Surrogate-model predictions for possibly hypothetical materials (not simulated directly):

Crystal; Functional; Remark; Result
hexagonal MoTe2 (0001)/K2PbCl6 (111) [Fm-3m]; ML-r2SCAN+rVV10 with HSE06 band edges; -; valence band step from K2PbCl6 to MoTe2 1.85 eV
F-43m AlSb(110) on Immm K2PtS2(011); ML-r2SCAN+rVV10 with HSE06 band edges; -; valence band step from K2PtS2 to AlSb 0.37 eV
rhombohedral InSe (0001)/TlErS2 (0001), coincidence cell 2; ML-r2SCAN+rVV10 with HSE06 band edges; 4f levels left out; valence band step from TlErS2 to InSe -1.36 eV
Immm LiC(101) on F-43m InAs(110); ML-r2SCAN+rVV10 with HSE06 band edges; -; valence band step from InAs to LiC -2.78 eV
Pna21 CdP2(100) on I41/a BaWO4(101); ML-r2SCAN+rVV10 with HSE06 band edges; -; valence band step from BaWO4 to CdP2 3.22 eV
CuScS2 (11-20)/RuGa2 (010); ML-r2SCAN+rVV10 with HSE06 band edges; -; valence band step from RuGa2 to CuScS2 -1.12 eV
SrV2O6 (100)/La2O2Te (101); ML-r2SCAN+rVV10 with HSE06 band edges; -; valence band step from La2O2Te to SrV2O6 -3.81 eV
trigonal Si3N4 (10-10)/Cu2ZnSnS4 (100); ML-r2SCAN+rVV10 with HSE06 band edges; -; valence band step from Cu2ZnSnS4 to Si3N4 -1.45 eV
BaF2 (111)/NiBr2 (0001); ML-r2SCAN+rVV10 with HSE06 band edges; -; valence band step from NiBr2 to BaF2 -1.66 eV
triclinic HfZrO4 (110) [baddeleyite (110)]/Se (10-10); ML-r2SCAN+rVV10 with HSE06 band edges; -; valence band step from Se to HfZrO4 -1.71 eV
AgScO2 (01-12)/CoAsS (120); ML-r2SCAN+rVV10 with HSE06 band edges; -; valence band step from CoAsS to AgScO2 -0.98 eV
AlInP2 (100) [zincblende (110)]/KSmS2 (10-14); ML-r2SCAN+rVV10 with HSE06 band edges; 4f levels left out; valence band step from KSmS2 to AlInP2 1.11 eV
CsO (011)/Ba3W2O9 (11-23), coincidence cell 2; ML-r2SCAN+rVV10 with HSE06 band edges; -; valence band step from Ba3W2O9 to CsO 3.61 eV
Fm-3m BaS(100) on P213 RuSi(100), fit 2; ML-r2SCAN+rVV10 with HSE06 band edges; -; valence band step from RuSi to BaS -1.68 eV
Cmcm Ta3N5(110) on P4/nmm BiOCl(001); ML-r2SCAN+rVV10 with HSE06 band edges; -; valence band step from BiOCl to Ta3N5 2.51 eV
Cm ScAl3N4(010) [wurtzite (11-20)] on Ia-3 Y2O3(110); ML-r2SCAN+rVV10 with HSE06 band edges; -; valence band step from Y2O3 to ScAl3N4 1.30 eV
K2PtCl4 (001)/YNiBi (110); ML-r2SCAN+rVV10 with HSE06 band edges; -; valence band step from YNiBi to K2PtCl4 -2.89 eV
InGaO3 (0001)/cubic ZnS (110); ML-r2SCAN+rVV10 with HSE06 band edges; -; valence band step from ZnS to InGaO3 -1.93 eV
HfSe3 (001)/CaTi2O5 (10-1) [P-1]; ML-r2SCAN+rVV10 with HSE06 band edges; -; valence band step from CaTi2O5 to HfSe3 1.23 eV
Si (110)/Ag2O (110); ML-r2SCAN+rVV10 with HSE06 band edges; -; valence band step from Ag2O to Si 0.58 eV
Cu3VS4 (100)/AlInP2 (100) [zincblende (110)], coincidence cell 2; ML-r2SCAN+rVV10 with HSE06 band edges; -; valence band step from AlInP2 to Cu3VS4 -0.14 eV
P63/mmc BN(0001) on Cmc21 Si2N2O(110); ML-r2SCAN+rVV10 with HSE06 band edges; -; valence band step from Si2N2O to BN 0.46 eV
GdInO3 (10-10)/Cu2CdSnTe4 (001); ML-r2SCAN+rVV10 with HSE06 band edges; 4f levels left out; valence band step from Cu2CdSnTe4 to GdInO3 -2.24 eV
BaI2 (100)/Mg3P2 (100); ML-r2SCAN+rVV10 with HSE06 band edges; -; valence band step from Mg3P2 to BaI2 -1.31 eV